{"formula": "ScSi/N-terminated diamond(100) interface", "xc": "ML-r2SCAN", "interfacial energy [J/m2]": 1.3}
{"formula": "LuSi/InGaAs2(110) interface", "xc": "ML-r2SCAN", "interfacial energy [J/m2]": -0.2}
{"formula": "TiZn2/ZnO(0001) interface", "xc": "ML-r2SCAN", "interfacial energy [J/m2]": -0.9}
{"formula": "YGa6/InP(110) interface", "xc": "ML-r2SCAN", "interfacial energy [J/m2]": 0.1}
{"formula": "Ta3Au/AlGaN2(000-1) interface", "xc": "ML-r2SCAN", "interfacial energy [J/m2]": 0.6}
{"formula": "VSb2 on InP(110)", "xc": "ML-r2SCAN", "interfacial energy [J/m2]": 0.8}
{"formula": "Ni5Ga3/β-Ga2O3(100) interface", "xc": "ML-r2SCAN", "interfacial energy [J/m2]": 1.7}
{"formula": "VSi2/diamond(110) interface", "xc": "ML-r2SCAN", "interfacial energy [J/m2]": 4.1}
{"formula": "WC/Ga2AsP(110) interface", "xc": "ML-r2SCAN", "interfacial energy [J/m2]": 2.5}
{"formula": "WC on O-terminated diamond(110)", "xc": "ML-r2SCAN", "interfacial energy [J/m2]": 0.7}
{"formula": "Mo2N/GaAs(100) interface", "xc": "ML-r2SCAN", "interfacial energy [J/m2]": 1.2}
{"formula": "HfGa2/GaAs(100) interface", "xc": "ML-r2SCAN", "interfacial energy [J/m2]": 0.8}